crystal & method & remark & electron barrier [eV] \\
\hline
interface between HfRu and ZnTe(110) & ML-r2SCAN with HSE06 band edges & this method failed a lab check & 0.88 \\
interface between Er$_{2}$Pt and 4H-SiC(0001) & ML-r2SCAN with HSE06 band edges & this method failed a lab check; 4f levels left out & 1.26 \\
Pt3Sn on ZnO(10-10) & ML-r2SCAN with HSE06 band edges & this method failed a lab check & 0.19 \\
interface between LaPt$_{5}$ and c-BN(110) & ML-r2SCAN with HSE06 band edges & this method failed a lab check & 2.63 \\
interface between Ni$_{2}$B and Cd$_{2}$SeTe(110) & ML-r2SCAN with HSE06 band edges & this method failed a lab check & -0.18 \\
interface between NiGa and AlGaN$_{2}$(0001) & ML-r2SCAN with HSE06 band edges & this method failed a lab check & 1.97 \\
Ta2Si on AlN(10-10) & ML-r2SCAN with HSE06 band edges & this method failed a lab check & 2.47 \\
HfRu on AlGaN2(000-1) & ML-r2SCAN with HSE06 band edges & this method failed a lab check & 1.79 \\